Learned estimates of DFT results for materials that may not exist

ML-r2SCAN+rVV10 with HSE06 band edges gives the scandium monosulfide (100)/AlInP₂(100) [zincblende (110)] interface, fit 2 (remark: this method failed a lab check) an electron barrier of 1.07 eV.